Estimates, from a fitted model

Columns: ML-estimated Debye temperature [K]; ML-estimated thermal conductivity [W/m·K]; ML-estimated volume per atom [Å^3]; ML-estimated linear thermal expansivity [×10⁻⁶ K⁻¹]
TbCu2Bi2Se2O4, 233, 1.48, 16.7, 16
SmBi2Os2, 178, 7.9, 22, 10
Ti3C4, 841, 28.4, 10.2, 7.8
Sr7Rh3 (P63mc, #186), 167, 6.6, 34, 22
Cd3Te0.01As1.99, 184, 1.63, 25, 14
NbNi2Ge, 235, 10.0, 13.1, 12